{"formula": "CsTaBr6 (cesium hexabromotantalate(V))", "sg": "F-43m, No. 216", "xc": "ML-r2SCAN+rVV10", "effective mass of a hole (m*_h) [mₑ]": 1.90}
{"formula": "CaNbO2As", "sg": "Pmc21", "xc": "ML-DFT-r2SCAN", "effective mass of a hole (m*_h) [mₑ]": 0.56}
{"formula": "Cs4Na4CoCl2F8", "sg": "Cmce, No. 64", "xc": "ML-r2SCAN+rVV10", "effective mass of a hole (m*_h) [mₑ]": 28.7}
{"formula": "LiBaLuS3", "sg": "R-3", "xc": "ML-DFT-r2SCAN", "effective mass of a hole (m*_h) [mₑ]": 0.97}
{"formula": "K2LiScBr6", "sg": "P2_1/c, No. 14", "xc": "ML-r2SCAN+rVV10", "effective mass of a hole (m*_h) [mₑ]": 3.8}
{"formula": "C12H12Br2CuN2", "sg": "C2/c, No. 15", "xc": "ML-r2SCAN+rVV10", "effective mass of a hole (m*_h) [mₑ]": 13.0}
{"formula": "CeHo3S6", "sg": "P2_1/m, No. 11", "xc": "ML-DFT-r2SCAN", "effective mass of a hole (m*_h) [mₑ]": 15.5}
{"formula": "Mn3Hg5O12", "sg": "P1, No. 1", "xc": "ML-r2SCAN+U", "effective mass of a hole (m*_h) [mₑ]": 6.0}
{"formula": "ZnAlMoO4", "sg": "Cmcm, No. 63", "xc": "ML-r2SCAN+U", "effective mass of a hole (m*_h) [mₑ]": 3.6}
{"formula": "K2ZnHf2Se6", "sg": "C2/m, No. 12", "xc": "ML-r2SCAN+rVV10", "effective mass of a hole (m*_h) [mₑ]": 0.63}
{"formula": "LiMnScF6", "sg": "P4_2nm, No. 102", "xc": "ML-r2SCAN+U", "effective mass of a hole (m*_h) [mₑ]": 19.8}
{"formula": "BeCrO4 (beryllium chromate)", "sg": "Cmcm, No. 63", "xc": "ML-DFT-r2SCAN", "effective mass of a hole (m*_h) [mₑ]": 2.04}